Estimates, from a fitted model

For each compound: ML-estimated band gap E_g [electron-volts]; ML-estimated Debye temperature Θ_D [K]; ML-estimated enthalpy of formation ΔH_f [eV atom⁻¹]
KAsS1.96Se0.04: 2.18 190 -0.74
Si0.0244Ga0.0016Ge0.966Sn0.008: 0.70 360 -0.01
Al0.41In0.05Ga0.432Fe0.108N: 3.22 640 -1.0
BiO9W2Y: 3.27 330 -2.4
Sr3.8Eu0.2V2Se6O21: 2.71 320 -2.0
IBr3: 1.80 110 -0.16
Ba0.98Er0.02O2: 3.69 310 -2.2
La2S9Sn3: 1.70 270 -1.2
La0.45Pb0.55MnO3: 1.16 410 -2.2
Cs2MgGe3S0.8Se7.2: 2.18 160 -0.8
K2Ca0.9Sr0.1C2O6: 6.64 390 -2.2
Rb2PdO2: 1.93 270 -1.2
CaTe0.6Se0.35S0.045O0.005: 3.38 260 -2.0
Hf0.95Sn0.05Se2: 1.15 190 -1.4
GaSe4Sr2: 2.09 210 -1.6
Li0.1Ag0.9SbSe2: 0.98 170 -0.25